Co3RuSe8 [R-3]
functional: ML-hybrid DFT (HSE06)
predicted band gap: 0.00 eV

TiNi12Zn3 [Im-3m]
functional: ML-hybrid DFT (HSE06)
predicted band gap: 0.00 eV